# Properties predicted by machine learning for known or invented materials (not first-principles results)

Calculations on CaAg4In8 in I4/mmm with ML-r2SCAN yield a reflectance (λ = 550 nm) of 77.8 %. With ML-r2SCAN, we obtain for tetragonal TeAl₂Bi in P4/mmm, tetragonal a reflectance (λ = 550 nm) of 58.2 %. Calculations on La26P9Se7S2O12 in R-3m with ML-r2SCAN+rVV10 yield a reflectance (λ = 550 nm) of 20.1 %. With ML-r2SCAN, we obtain for orthorhombic C₆Au₅Bi in Cmmm, orthorhombic a reflectance (λ = 550 nm) of 41.0 %. With ML-r2SCAN, we obtain for orthorhombic ZnRh₅Ba₆ in Immm, orthorhombic a reflectance (λ = 550 nm) of 50.5 %. Calculations on orthorhombic Au₃Ag₉Cu₆Ga₄Ti₂ in Cmmm, orthorhombic with ML-r2SCAN yield a reflectance (λ = 550 nm) of 64.8 %. Calculations on tetragonal Au₉Zr₂Nb in P4/mmm, tetragonal with ML-r2SCAN yield a reflectance (λ = 550 nm) of 47.9 %. Calculations on triclinic Al₂Pd₄ScY in P1, triclinic with ML-r2SCAN yield a reflectance (λ = 550 nm) of 46.2 %. With ML-r2SCAN, we obtain for tetragonal YCoZr₂ in P4/mmm, tetragonal a reflectance (λ = 550 nm) of 52.1 %. With ML-r2SCAN, we obtain for monoclinic Zn₄Y in P2₁/m, monoclinic a reflectance (λ = 550 nm) of 51.4 %. Calculations on ZrNbTc in I4mm with ML-r2SCAN yield a reflectance (λ = 550 nm) of 59.0 %. Calculations on GaPd4Al5 in P4/mmm with ML-r2SCAN yield a reflectance (λ = 550 nm) of 60.5 %. Calculations on hexagonal Au₃Ag₄Ga₅Zn₂Y₂ in P-6m2, hexagonal with ML-r2SCAN yield a reflectance (λ = 550 nm) of 60.2 %. With ML-r2SCAN+rVV10, we obtain for trigonal Au₂InLaSb₂ in P-3m1, trigonal a reflectance (λ = 550 nm) of 60.1 %. With ML-r2SCAN, we obtain for tetragonal Rh₃Ir₆In₅Nb₄₆ in P4₂/mcm, tetragonal a reflectance (λ = 550 nm) of 63.8 %. Calculations on Ta4Cu3Ni3Rh8 in P4/mmm with ML-r2SCAN yield a reflectance (λ = 550 nm) of 59.4 %.